All values below are estimates from a machine-learned model of what the named method would give, not calculations or measurements. Some random noise has been added.

The segregation energy (final minus initial energy as the dopant leaves the semiconductor interior for the best interface site) obtained with estimated DFT-r2SCAN for Ta (bcc) on Si (110) with selenium occupying one Si site at the interface (remark: an idealized interface) is about -2.3 eV.
Estimated DFT-r2SCAN predicts the solute segregation energy (energy with the dopant at its preferred interface site less that with it in the semiconductor) for phosphorus substituting for Si sitting between the HfGe₂ (C49) film and the Si (110) surface (remark: an idealized interface) to be about -0.9 eV.
Our estimated DFT-r2SCAN estimate of the dopant segregation energy (best interface site relative to the semiconductor interior, negative if the interface is preferred) for an extra sodium atom between lattice sites at the interface of Si (100) with an overlayer of PtSn₂ (relaxed from COD 1539835) (remark: an idealized interface) is about -1.46 eV.
The estimated DFT-r2SCAN result for the segregation energy per atom (most stable interface position minus a position inside the semiconductor) of an interstitial tantalum atom in the interfacial region of BaGe₆/Si (100) (remark: an idealized interface) is -1.7 eV.
Method: estimated DFT-r2SCAN; property: segregation energy (best interface site versus semiconductor bulk, negative values favour pile-up); structure: the PtSn₄/SiGe (110) heterointerface hosting gallium occupying one Si site (remark: an idealized interface); value: -0.5 eV.
The value we adopt for the estimated DFT-r2SCAN interface segregation energy (lowest-energy interface site minus semiconductor bulk site) of nitrogen at a site normally held by Si in the interfacial region of VSi₂/Si (110) (remark: an idealized interface) is about -3.20 eV.
The segregation energy (minimum dopant energy over interface sites minus its energy within the semiconductor) that estimated DFT-r2SCAN assigns to the Be_Si substitutional defect at the Si (100) face beneath a layer of a-Ba₀.₈La₀.₂O₁.₁ (remark: an idealized interface; a learned potential made the glass) is -2.0 eV.
Estimated DFT-r2SCAN | substitutional bismuth at the boundary between Si (111) and a film of Sb (remark: an idealized interface) | segregation energy per dopant atom | -1.47 eV
As for a single nitrogen atom replacing Si at the boundary between Si (110) and a film of Ca₅Ge₃ (relaxed from COD 1525750) (remark: an idealized interface), the bulk-to-interface transfer energy (dopant energy at the best interface site minus that in the semiconductor) with estimated DFT-r2SCAN comes out at -3.3 eV.
With the estimated DFT-r2SCAN functional, the segregation energy for a single silver interstitial at the boundary between Ge (100) and a film of a-Zr₀.₈Sc₀.₂O₁.₉ (remark: an idealized interface; a learned potential made the glass) works out to -1.7 eV.
At the estimated DFT-r2SCAN level, the dopant segregation energy for a single aluminum interstitial at the junction of ErZn₁₂ and SiGe (110) (remark: an idealized interface) is about -2.9 eV.
The estimated DFT-r2SCAN prediction for the interface segregation energy of an interstitial aluminum atom located at the Si (100)/a-Ba₀.₈La₀.₂O₁.₁ boundary (remark: an idealized interface; a learned potential made the glass) is about -3.3 eV.
Here the interfacial dopant segregation energy for the Pd_i defect at the Si (111) face beneath a layer of VGe₂ (remark: an idealized interface) is given by estimated DFT-r2SCAN as about -1.92 eV.
In this work, the segregation energy per atom (most stable interface position minus a position inside the semiconductor) for carbon at an interstitial site at the plane of contact between Ni₃Ge and Ge (110) (remark: an idealized interface) at the estimated DFT-r2SCAN level is -2.1 eV.
Checked the estimated DFT-r2SCAN bulk-to-interface transfer energy (dopant energy at the best interface site minus that in the semiconductor) for an extra boron atom between lattice sites at the interface between Gd₃Si₅ and SiGe (110) (remark: an idealized interface) and got -4.26 eV.
As for the gallium-on-Si substitution at the interface between a-Al₀.₅Ca₀.₅O₀.₉₁N₀.₂₃ and Si₃Ge (001) (remark: an idealized interface; a learned potential made the glass), the interfacial dopant segregation energy with estimated DFT-r2SCAN comes out at -0.3 eV.
With exchange and correlation described by estimated DFT-r2SCAN, the energy of segregation (dopant at the optimal interface site minus dopant in the semiconductor) for the Re/Ge (110) interface with the H_i defect (remark: an idealized interface) is -1.41 eV.
If estimated DFT-r2SCAN is used for sulfur at an interstitial site at the interface between HfIr₃ and SiGe (110) (remark: an idealized interface), the resulting best-site segregation energy (interface minus semiconductor interior) is about -2.5 eV.
